Q: What does ML-r²SCAN give for the (100) surface of V₂RhCu [P2₁/m, no. 11]?
A: The meta-GGA (r2SCAN) adsorption energy for *O is -2.21 eV.